Estimates for ideal, clean interfaces

cubic Rb2S (110) covered by mullite-type Bi2Al4O9 (100) was studied in ML-estimated r²SCAN+rVV10, where its work of separation equals 0.9 J/m².
trigonal BaMg2P2 (0001) covered by orthorhombic Hf3AlN (001) was studied in ML-estimated r²SCAN+rVV10 (remark: this method failed a lab check: work of separation), where its work of separation equals 1.58 J/m².
hexagonal BeO (10-10) covered by cubic CaSe (100) was studied in ML-estimated r²SCAN+rVV10, where its work of separation equals 1.2 J/m².
Within ML-estimated r²SCAN+rVV10, cubic Rb2O (111) covered by tetragonal Nb4N5 (100) (remark: this method failed a lab check: work of separation) is found to have a work of separation of 0.62 J/m².
rhombohedral LaAlO3 (11-20) covered by cubic KBr (110) was studied in ML-estimated r²SCAN+rVV10, where its work of separation equals 0.44 J/m².
Within ML-estimated r²SCAN+rVV10, antiperovskite K3OI (100) covered by hexagonal SrIn2P2 (0001) is found to have a work of separation of 1.35 J/m².
cubic LiZn (111) covered by cubic TaC (100) was studied in ML-estimated r²SCAN+rVV10, where its work of separation equals 1.48 J/m².
tetragonal TiAlN2 (001) [rock salt (100)] covered by tetragonal Zr2Si (101) was studied in ML-estimated r²SCAN+rVV10, where its work of separation equals 2.1 J/m².
Within ML-estimated r²SCAN+rVV10, tetragonal TiAl (110) covered by body-centered tetragonal In (001) is found to have a work of separation of 2 J/m².
Within ML-estimated r²SCAN+rVV10, hexagonal ZnO (10-10) covered by tetragonal BaTe2 (112) is found to have a work of separation of 0.99 J/m².
cubic BaZrO3 (100) covered by cubic LuPd (111) was studied in ML-estimated r²SCAN+rVV10 (remark: this method failed a lab check: work of separation), where its work of separation equals 2.05 J/m².
Within ML-estimated r²SCAN+rVV10, P63/mcm Ti5Si3(0001) on I41/amd CaCrO4(100) (remark: this method failed a lab check: work of separation) is found to have a work of separation of 3.33 J/m².
Within ML-estimated r²SCAN+rVV10, tetragonal TaTe4 (100) covered by B2 TiTc (100) is found to have a work of separation of 2.46 J/m².
Within ML-estimated r²SCAN+rVV10, cubic Pd3Sn (111) covered by rhombohedral B13C2 (0001) is found to have a work of separation of 3.41 J/m².
tetragonal Sn (100) covered by orthorhombic MoP2 (010) was studied in ML-estimated r²SCAN+rVV10, where its work of separation equals 1.14 J/m².
Within ML-estimated r²SCAN+rVV10, trigonal Sc2C (01-11) covered by γ′-Cu3Al (021) is found to have a work of separation of 2.54 J/m².
Within ML-estimated r²SCAN+rVV10, cubic LaB6 (111) covered by tetragonal BaNb4O6 (001) is found to have a work of separation of 0.99 J/m².
rhombohedral BiAlO3 (11-20) covered by hexagonal Hf (0001) was studied in ML-estimated r²SCAN+rVV10 (remark: this method failed a lab check: work of separation), where its work of separation equals 4.34 J/m².
Within ML-estimated r²SCAN+rVV10, trigonal Zr5Te6 (11-20) covered by cubic BaNbO3 (110) is found to have a work of separation of 1.27 J/m².
P42/mnm MoO2(001) on R-3m HgIn(01-12) was studied in ML-estimated r²SCAN+rVV10, where its work of separation equals 1.15 J/m².
orthorhombic MgTe2O5 (001) covered by cubic YbHg (100) was studied in ML-estimated r²SCAN+rVV10 (remark: this method failed a lab check: work of separation), where its work of separation equals 3.37 J/m².
trigonal CaZn2P2 (0001) covered by tetragonal MnAl (001) was studied in ML-estimated r²SCAN+rVV10 (remark: this method failed a lab check: work of separation), where its work of separation equals 2.08 J/m².
Within ML-estimated r²SCAN+rVV10, tetragonal Zr3GeO8 (001) covered by Ruddlesden-Popper Ba2ZrS4 (001) is found to have a work of separation of 0.89 J/m².
orthorhombic Co2Si (001) covered by hexagonal MgB2 (10-11) was studied in ML-estimated r²SCAN+rVV10, where its work of separation equals 3.17 J/m².